## CuPd(110)/Nb-terminated NbB2(0001)
ML-r²SCAN+rVV10 results
remark: this method failed a lab check
work of separation: 4.78 J/m²

## In(101)/Ta-terminated Ta2N(0001)
ML-r²SCAN+rVV10 results
remark: this method failed a lab check
work of separation: 3.20 J/m²